Neural-network predictions for real and hypothetical materials (not calculations):

Calculations on Be2ZnS3 (space group P1) with ML-r2SCAN+rVV10 yield a stiffness matrix element C44 of 57.8 GPa.

With ML-r²SCAN, we obtain for HfB₂Pt (space group P4/mmm) a total DOS at the Fermi energy of 0.284 per eV per atom.

With ML-r2SCAN+rVV10 and r2SCAN, we obtain for CaMoH₄C₄O₉ (space group C2/c) a hole polaron effective mass of 12.0 m₀.

Calculations on CaCr₃B₄O₁₂ (space group R32) with ML-r2SCAN+U yield an electrical resistivity times electron MFP of 80 ×10⁻¹⁶ Ω m².

Calculations on Hf3AuCd2 (space group P4/mmm) with ML-r²SCAN yield a stiffness matrix element C11 of 168 GPa.

With ML-r2SCAN+SOC, we obtain for Sc₄Fr₂O₇ (space group P2₁/c) a valence-band spin splitting of 0.00 meV.

With ML-r²SCAN, we obtain for SiNiP₂ (space group Pmn2₁) a largest intraband plasma frequency of 3.60 eV.

With ML-r²SCAN, we obtain for LiI·2H₂O (space group P1̄) (at a temperature of 300 K) a percent 4-phonon contribution to τ⁻¹ of heat-carrying phonons of 26.2.

Calculations on ZnSr₅N₄ (space group Pmmn) (at a temperature of 300 K) with ML-r²SCAN yield a percent of lattice heat conduction due to interband phonon tunneling of 10.2.

With ML-r2SCAN+rVV10, we obtain for plutonium diselenide (PuSe₂) (space group C2/m) a stiffness matrix element C13 of 39 GPa.

Calculations on Na₅Ti₂Si₂O₁₃As (space group P1̄) with ML-r²SCAN yield a stiffness matrix element C44 of 50.5 GPa.

Calculations on Si0.9375Ge0.0625/Si0.8125Ge0.15625Sn0.03125 on Si(001) with ML-HSE06+SOC yield a predicted band gap of the second layer of 0.85 eV.